Learned estimates of DFT results for materials that may not exist (not calculations):

We ran ML-r2SCAN on melt-quenched amorphous silicon magnesium lanthanum oxynitride (Si0.65Mg0.28La0.07O0.489N0.797) (remark: a learned potential made the glass) and found that its static relative permittivity εr is 10.3.
We ran ML-r2SCAN on amorphous Sr43Al23Zr19Si15 oxide (remark: a learned potential made the glass) and found that its static relative permittivity εr is 11.9.
We ran ML-r2SCAN on melt-quenched amorphous Al0.41Si0.39B0.2O1.7 (remark: a learned potential made the glass) and found that its static relative permittivity εr is 5.09.
When melt-quenched amorphous silicon lanthanum aluminum boron oxynitride (Si0.5La0.23Al0.22B0.05O0.875N0.583) is calculated with ML-r2SCAN (remark: a learned potential made the glass), the static relative permittivity εr is 11.8.
We ran ML-r2SCAN on melt-quenched amorphous Se0.42Nb0.34Si0.24 (remark: a learned potential made the glass) and found that its static relative permittivity εr is 15.4.
We ran ML-r2SCAN on melt-quenched amorphous Al0.51Bi0.42Te0.07O1.53 (remark: a learned potential made the glass) and found that its static relative permittivity εr is 16.2.
We ran ML-r2SCAN on melt-quenched amorphous Al0.87Si0.13O1.57 (remark: a learned potential made the glass) and found that its static relative permittivity εr is 7.9.
When melt-quenched amorphous Si0.44Mg0.27Y0.17Ti0.12O1.65 is calculated with ML-r2SCAN (remark: a learned potential made the glass), the static relative permittivity εr is 9.8.
We ran ML-r2SCAN on amorphous Ta48Ti31La21 oxide (remark: a learned potential made the glass) and found that its static relative permittivity εr is 22.8.
When melt-quenched amorphous Al0.44Si0.35Hf0.12Mg0.09O1.69 is calculated with ML-r2SCAN (remark: a learned potential made the glass), the static relative permittivity εr is 7.7.
When melt-quenched amorphous aluminum lanthanum oxynitride (Al0.52La0.48O0.965N0.357) is calculated with ML-r2SCAN (remark: a learned potential made the glass), the static relative permittivity εr is 18.7.
We ran ML-r2SCAN on melt-quenched amorphous aluminum indium oxynitride (Al0.63In0.37O0.543N0.638) (remark: a learned potential made the glass) and found that its static relative permittivity εr is 13.2.